BaCa2Y2Pd2O8 [C2/m] | ML-r2SCAN | net magnetic moment μ: 0.000 μ_B/atom